According to ML-r2SCAN, Dy5Ru2Te2 in #64 (remark: 4f moments left out) has a maximum local magnetic moment of 0.098 Bohr magnetons.